ML estimates for known or invented materials:

* cadmium sulphide in F-43m, Ru-for-Cd substitution: ML-r2SCAN with HSE06 band edges (remark: further charges may be stable) (1+/0) level relative to the valence band maximum 1.24 eV